Estimated by a model fitted to DFT

germanium, Se_Ge substitutional defect in the first coordination shell of Ga at a site normally held by Ge
functional: estimated HSE06
pair binding energy at total charge +1: 0.94 eV

3C-SiC (space group F-43m), substitutional Bi on the C site as a nearest neighbour of a single K interstitial
functional: ML-HSE06
binding energy (attraction positive) for Bi_C(+1) + K_i(+1) → Bi_C–K_i(+2): -0.21 eV

polar orthorhombic HfO2, Sn on Hf's site next to interstitial F
functional: ML-predicted HSE06
energy lowering upon pairing, Sn_Hf(0) + F_i(-1) → Sn_Hf–F_i(-1): 0.15 eV

silicon, Ag on Si's site next to interstitial N
functional: estimated HSE06
binding energy (positive if they attract) (Ag_Si(0) + N_i(0) → Ag_Si–N_i(0)): 1.45 eV

α-Al2O3, nearest-neighbour pair of the Ag_Al substitutional defect and P occupying one Al site
functional: estimated HSE06
Fermi-level-dependent binding energy at the valence band's top: -0.09 eV

monoclinic ZrO2 (space group P21/c), complex of Y substituting for Zr and one Cl atom in an interstitial position at nearest-neighbour separation
functional: ML-predicted HSE06
binding energy (positive if they attract) (Y_Zr(-1) + Cl_i(-1) → Y_Zr–Cl_i(-2)): 0.25 eV

wurtzite GaN (space group P63mc), Zn at a site normally held by Ga and Ge substituting for Ga side by side
functional: surrogate HSE06
neutral-state association energy: 3.38 eV

anatase TiO2, Ga on Ti's site next to Y on Ti's site
functional: ML-estimated HSE06
binding energy (positive if they attract) (Ga_Ti(0) + Y_Ti(+1) → Ga_Ti–Y_Ti(+1)): 0.59 eV

quartz-type GeO2, yttrium substituting for germanium beside manganese substituting for germanium
functional: ML-HSE06
binding energy associated with Mn_Ge(-1) + Y_Ge(-1) → Mn_Ge–Y_Ge(-2): -0.57 eV

alpha-quartz SiO2 (space group P3221), As on the Si site paired with Y in place of one Si atom
functional: surrogate HSE06
defect-pair binding energy for As_Si(+1) + Y_Si(+1) → As_Si–Y_Si(+2): 0.07 eV

ZB InP, vacancy on the In sublattice as a nearest neighbour of the O-on-P substitution
functional: ML-predicted HSE06
complex binding energy, O_P(+1) + v_In(-1) → O_P–v_In(0): 1.54 eV